All values below are estimates from a machine-learned model of what the named method would give, not calculations or measurements. Some random noise has been added.

For CuAu(101)/lithiophosphate-type Li3PO4(110) with a sheet density of 9.1e14 Cl atoms per cm² between film and substrate (remark: not checked against measurements), the work of adhesion (energy per area to part the interface into relaxed surfaces, leaving the impurity where the energy is lower) at the surrogate r2SCAN level of theory is 0.01 J/m2.
With surrogate HSE06, the defect-pair binding energy (all species neutral, positive for attraction) for Sc occupying one Ga site in the first coordination shell of the W_i defect in In0.5Ga0.5As, with In and Ga in alternate (001) planes (the real alloy is mostly random) is 0.8 eV.
If you need the neutral-interstitial binding energy for a vacant site bordered by three Mg in substitutional positions in Ge after capturing the Co_i defect, surrogate HSE06 gives 2.3 eV.
For La(001) bonded to Hf-ended orthorhombic perovskite-type SrHfO3(101) with an amount of O equivalent to 2/3 ML in between (remark: not checked against measurements), we find the surrogate r2SCAN film-substrate work of separation (including relaxation, with the impurity remaining on the surface where it is more stable) to be 1.59 J/m2.
According to surrogate r2SCAN, the interface segregation energy (lowest-energy interface site minus semiconductor bulk site) for a single Zr interstitial at the boundary between Si(111) and a film of Rh (remark: an idealized interface) equals about -3.1 eV.
For the 1NN complex of Ni on the Si sublattice with a single Be atom replacing Ge in SiGe, ordered as zinc blende (the real alloy is random) (remark: all defects neutral), the defect-defect binding energy at the surrogate HSE06 level of theory is about 0.3 eV.
We report the surrogate r2SCAN relaxed separation work (lower of the values for leaving the impurity on the film or on the substrate) for the Mg(0001)/V-ended V3Si(001) (A15 structure) junction incorporating an amount of C equivalent to 1/2 ML (remark: not checked against measurements) as 2.15 J/m2.
For a single vanadium interstitial held at a cluster of three Bi substituted next to a vacancy in Si (Fd-3m) (remark: all defects neutral), the surrogate HSE06 stepwise interstitial binding energy is about 1.5 eV.
For an extra H atom between lattice sites directly beside W substituting for In in InP (F-43m), the pair binding energy (energy of the isolated neutral defects minus that of the neutral pair) at the surrogate HSE06 level of theory is about 1.5 eV.
Surrogate HSE06 predicts the pair stabilization energy (energy saved by combining two neutral defects into a neutral complex) for diamond containing the Br_C substitutional defect and substitutional P on the C site as nearest neighbours to be 1.3 eV.
With the surrogate HSE06 functional, the defect-pair binding energy for the defect formed when the V_S defect captures the Cr_i defect in bulk 2H-MoS2 (remark: all defects neutral) works out to 1.09 eV.
Within surrogate HSE06, the defect binding energy (pair and separate parts all uncharged, positive means bound) for GaSb (F-43m) with S on the Sb sublattice sitting right next to Hf substituting for Ga comes to 0.7 eV.
Going by surrogate HSE06, the neutral-pair binding energy (positive when the pair is more stable than its separate neutral parts) for the Bi-on-Ge substitution and the Sc-on-Ge substitution side by side in SiGe should be 0.84 eV.
The surrogate r2SCAN+rVV10 number for the relaxed separation work of Y(0001) in contact with rock salt-type MgO(001) across an interface containing an amount of S equivalent to 0.75 ML (remark: this method failed a lab check: a work of adhesion's change between two substrates) is 0.5 J/m².
Checked the surrogate HSE06 binding energy (energy released when two neutral defects form a neutral pair) for a pair of adjacent defects in silicon comprising an interstitial C atom and Cl on the Si sublattice and got 2.4 eV.
Method: surrogate HSE06; property: pair binding energy (energy of the isolated neutral defects minus that of the neutral pair); structure: the nearest-neighbour configuration of Li at an interstitial site and the Cl_Ge substitutional defect in germanium; value: about 1.3 eV.
The predicted binding energy (separated minus paired, all defects neutral) for Ba at a site normally held by Ge and a single Zr atom replacing Si side by side in SiGe, using surrogate HSE06, is 2.9 eV.
